Formula, Symmetry, System, Theory, Remark, Result
rhombohedral ScRbO₂, "R-3m, #166", (10-14) slab, ML-DFT-r2SCAN, -, E_vac − E_VBM 3.6 eV
melt-quenched amorphous B₀.₄₇Si₀.₄₂P₀.₁₁Ox, -, -, ML-DFT-r2SCAN, a learned potential made the glass, static dielectric constant ε0 3.7
tetragonal MnNiSr₂O₃S, "P4/nmm, #129", -, ML-DFT-HSE06, -, hole eff. mass 1.6 m_e
beta-W, -, dilute solid solution of cobalt, ML-DFT-r2SCAN, -, solution energy referenced to the solute's elemental chemical potential 0.8 eV
melt-quenched amorphous Si₀.₄₇B₀.₄₂Al₀.₁₁Ox, -, -, ML-r2SCAN+rVV10, a learned potential made the glass, ΔE_form -2.8 eV atom⁻¹
NaMoO3(BrO3), Pna21, -, ML-DFT-r2SCAN, -, hole eff. mass 7 m_e
monoclinic HgCu₂GeTeS₃, "Cm, #8", V_Cu defect, ML-DFT-HSE06, further charges may be stable, (0/−) charge transition level above the VBM 0.0 eV
"KCl(100) deposited on CaZnF₄(001), lattice match 2", -, -, ML-r2SCAN+rVV10, this method failed a lab check, interfacial work of separation 0.4 J m⁻²
hexagonal Al₆Nb₄ScP₂, "P-6m2, #187", -, ML-DFT-r2SCAN, -, modulus of rigidity 85 GPa
orthorhombic Cd₂MgTe₃, "Imm2, #44", Cd_Te defect, ML-r2SCAN with HSE06 band edges, further charges may be stable, (0/−) charge transition level above the VBM 1.9 eV
monoclinic CrRbP₂O₇, "P2₁/c, #14", "(110) slab, from the bulk band edges", ML-DFT-HSE06, -, E_vac − E_VBM 7.1 eV
tetragonal Zn₂CdMgSe₄, "I-42m, #121", "Li_Zn defect, growth conditions giving the lowest defect formation energy", ML-r2SCAN+rVV10 with HSE06 band edges, further charges may be stable, defect formation energy with EF halfway between the VBM and CBM 0.2 eV
monoclinic Zr₈FeCu₄Sb₁₆Ru₂₈W₇, "P2₁/m, #11", -, ML-DFT-r2SCAN, -, modulus of rigidity 88 GPa
monoclinic Fe₂ZrGe₂, "C2/m, #12", -, ML-DFT-r2SCAN, -, intrinsic resistivity at 300 K 71 μΩ-cm
tetragonal Mo₄VSc, "P4/mmm, #123", -, ML-DFT-r2SCAN, -, predicted bandgap 0.0 eV
BaSrCaH4Cl2, I4mm, -, ML-DFT-HSE06, -, predicted bandgap 3.2 eV
melt-quenched amorphous S₀.₆₂As₀.₂₁Ge₀.₁₇, -, -, ML-DFT-HSE06, a learned potential made the glass, predicted electronic band gap ignoring tail states 3.0 eV
orthorhombic SnSe, "Imm2, #44", -, ML-DFT-HSE06, -, predicted bandgap 0.5 eV
rhombohedral BeBaO₂, "R-3c, #167", -, ML-r2SCANh, -, clamped-ion dielectric permittivity ε(∞) 3.1
interface of In₀.₄₃₇₅Ga₀.₅₆₂₅As₀.₅₆₂₅P₀.₄₃₇₅ with GaAs on InP(001), -, -, ML-HSE06+SOC, this method failed a lab check, valence band lineup (first layer measured from the second layer) -0.2 eV
trigonal V₂CrSe₄S₂, "P3m1, #156", -, ML-r2SCAN+rVV10, -, E_f -0.8 eV atom⁻¹
orthorhombic ZnRb₂Cl₄, "Pnma, #62", -, ML-r2SCAN+rVV10, -, effective mass of electrons 0.5 m_e
monoclinic W₃Gd₂O₁₂, "C2/c, #15", -, ML-DFT-r2SCAN, -, effective mass of electrons 4 m_e
monolayer α-In₂Se₃ (octahedral In down) supported on Re(0001), -, -, ML-r2SCAN+rVV10 with HSE06 band edges, this method failed a lab check, n-type SBH -0.2 eV
melt-quenched amorphous P₀.₄₅In₀.₄₃Ga₀.₁₂Ox, -, -, ML-DFT-r2SCAN, a learned potential made the glass, static dielectric constant ε0 9
tetragonal SnS₂, "P4₂/nmc, #137", (001) slab, ML-r2SCAN+rVV10, -, E_vac − E_VBM 6.4 eV
"amorphous SiO2/HfO2 with an oxide layer of 50% Pm and 50% Zr, at 10.9×10¹⁴ cations/cm²", -, -, ML-DFT-r2SCAN, a learned potential made the glass; this method failed a lab check; the HfO2 is largely crystalline, ΔVT -0.33 V
orthorhombic Fe₁₀CaO₁₆, "C222₁, #20", -, ML-DFT-HSE06, -, predicted bandgap 2.9 eV
RuAl(110) coating on YTaO₄(010), -, -, ML-r2SCAN+rVV10 with HSE06 band edges, -, n-type SBH 1.2 eV
melt-quenched amorphous silicon aluminum yttrium oxynitride (Si₀.₄₇Al₀.₃Y₀.₂₃O₁.₂₆₂N₀.₃₁₅), -, -, ML-r2SCAN+rVV10, a learned potential made the glass, elastic modulus 120 GPa
K2GeP2, Ibam, -, ML-r2SCAN and r2SCAN+rVV10, -, clamped-ion dielectric permittivity ε(∞) 5.4
Ba23SrBi15O60(NO4), R3m, -, ML-DFT-r2SCAN, -, predicted bandgap 1.2 eV